Estimates, from a fitted model

# ML-estimated refractive index n; ML-estimated characteristic Debye temperature [K]; ML-estimated thermal conductivity k [W/(m K)]; ML-estimated volume modulus [GPa]; ML-estimated coefficient of linear thermal expansion [10⁻⁶/K]
CoNb$_2$(H$_4$O$_3$)$_6$ 1.65 410 1.45 30.3 24.5
Sr$_3$Cr$_2$(GeO$_4$)$_3$ 1.89 510 3.23 131 8.7
tantalum silver oxide (TaAg$_5$O$_5$) [C2/c] 2.42 190 0.92 79 12.6
CsBrCl$_2$ 1.68 110 0.481 9.0 48.9
cadmium lead fluoride (Cd$_{0.2}$Pb$_{0.8}$F$_2$) 1.76 220 0.80 62 23.6
lanthanum scandium oxide (La$_3$ScO$_6$) [R$\bar{3}$] 2.01 400 3.80 131 9.1
Rb$_2$Ca$_2$Se$_3$O$_{12}$ [P2$_1$3] 1.58 300 1.44 35.1 21.2
ReAsH$_4$O$_4$ 1.76 240 2.12 18.6 24.2
AlCuPO$_5$ 1.65 500 4.09 82 5.4
Sb$_2$CoSe$_6$ 4.08 190 1.50 37.2 16.0
Cs2Be2Cr3O12 1.81 280 1.92 24.0 20.6
magnesium bismuth telluride (MgBi$_6$Te$_{10}$) 6.40 160 0.96 37.8 15.6
Mg$_4$Ge$_2$In$_2$Mo$_4$O$_{23}$ 1.91 410 2.32 95 7.2
copper mercury lead iodide (Cu$_2$Hg$_{0.75}$Pb$_{0.25}$I$_4$) [I$\bar{4}$2m] 2.54 120 0.70 20.2 14.4
Cs$_2$Cd$_2$S$_3$O$_{12}$ 1.60 260 1.30 30.9 18.1
H2Sn6O13 1.98 470 7.3 160 7.2
Y$_{0.81}$GePb$_{0.19}$O$_3$ 1.98 420 2.56 132 6.1
potassium gallium sulfide (KGaS$_2$) 2.03 250 2.77 31.5 19.8
AlBr$_3$H$_{12}$O$_6$ 1.58 270 1.28 17.5 29.4
Ti3CuSe2O11 2.11 410 1.95 71 9.3
Co$_2$TeO$_6$ 2.40 570 14.9 195 6.7
NiTeCO$_5$ 1.93 370 2.30 59 14.7
SnBrI 2.65 120 0.65 18.5 30.1
Zn$_{0.986}$Te$_{0.755}$Sb$_{0.1554}$Bi$_{0.1036}$ 3.24 220 2.65 49.4 9.0